These calculated values have been blurred a little, so none is exact

According to approximate HSE06, an interstitial H atom in the first coordination shell of one P atom in place of a host Si atom in orthorhombic Si2N2O (remark: some electrons of P_Si–H_i(-4) may be the host's own; P_Si–H_i(-4) may not be converged; the host may rearrange around P_Si–H_i(-4)) has a -2/-4 level relative to the VBM of 6.31 eV.

At the approximate HSE06 level, Sn on In's site next to interstitial F in InGaZnO4 [P2/m] (an ordered alloy) (remark: Sn_In–F_i(+1) is lower with its parts further apart; the host may rearrange around Sn_In–F_i(+1); Sn_In–F_i(0) is lower with its parts further apart; Sn_In–F_i can rearrange into a lower defect) shows a position of the +1/0 level above the VBM of -0.27 eV.

At the approximate HSE06 level, Ca on Ga's site next to N on O's site in beta-Ga2O3 shows a ε(-1/-2) − E_V of 2.95 eV.

At the approximate HSE06 level, Zr on Al's site next to interstitial H in α-Al2O3 shows a transition level for -1/-2 relative to the VBM of 8.14 eV.

At the approximate HSE06 level, Cl on O's site next to N on O's site in wurtzite ZnO shows a thermodynamic charge transition level (+1/0) from the valence band of 1.15 eV.

At the approximate HSE06 level, the O_i-O_i pair in monoclinic HfO2 shows a transition level above valence band (+2/+1) of 1.21 eV.

At the approximate HSE06 level, F in place of one O atom paired with a F atom occupying an O site in HfZrO4 [Pc] (an ordered alloy) shows a transition level above valence band (+2/-2) of 5.02 eV.

According to approximate HSE06, Al on B's site next to a vacancy of N in hexagonal BN has a (+1/0) level measured from the valence band maximum of 2.92 eV.

At the approximate HSE06 level, a vacant O site and one Sr atom in place of a host Zr atom on neighbouring sites in monoclinic ZrO2 shows a thermodynamic 0/-1 level above the valence band of 4.04 eV.

According to approximate HSE06, the In_Si-Ni_i complex in silicon has a (+1/0) level measured from the valence band maximum of 0.11 eV.

According to approximate HSE06, a complex of a single In vacancy and one Se atom in place of a host P atom at nearest-neighbour separation in zinc-blende InP (remark: Se_P–v_In can rearrange into a lower defect) has a thermodynamic 0/-1 level above the valence band of 0.53 eV.

At the approximate HSE06 level, the Ca_Al-Mg_Al pair in wurtzite AlN shows a ε(+1/0) above the valence band maximum of 0.26 eV.

According to approximate HSE06, F at an O site in wurtzite BeO has a transition level for +1/-1 relative to the VBM of 7.68 eV.

At the approximate HSE06 level, tantalum replacing a molybdenum atom paired with the molybdenum vacancy in molybdenite (MoS2) [P63/mmc] (remark: Ta_Mo–v_Mo(-3) may not be converged) shows a transition level for -2/-3 relative to the VBM of 1.04 eV.

At the approximate HSE06 level, the first-neighbour pair formed by the Be-on-Ga substitution and Ca substituting for Ga in wurtzite GaN [P63mc] shows a 0/-1 level, VBM-referenced of 0.89 eV.

According to approximate HSE06, Ti replacing a Si atom in 4H-SiC has a transition level above valence band (0/-1) of 2.82 eV.

At the approximate HSE06 level, the Ge vacancy beside Ga at a Ge site in germanium shows a ε(-2/-3) referenced to the valence band edge of 0.64 eV.